Machine-learning estimates, not calculations

wurtzite GaN, complex of K at a Ga site and Sc at a Ga site by surrogate HSE06 -> reaction energy gain for K_Ga(+1) + Sc_Ga(0) → K_Ga–Sc_Ga(+1) 0.14 eV